compound, space group, theory, direct optical absorption coefficient α at λ = 589 nm [per μm]
RbReO3, P-1, ML-r2SCAN shifted to the HSE06 gap, 0.1